Estimates, from a fitted model

Figure 3. Structure of Os0.99Lu0.01, whose ML-estimated linear thermal expansion coefficient is 5.8 ppm/°C.

Figure 3. Structure of Gd2O2Ge0.1Si0.9N2, whose ML-estimated linear thermal expansion coefficient is 13.4 ppm/°C.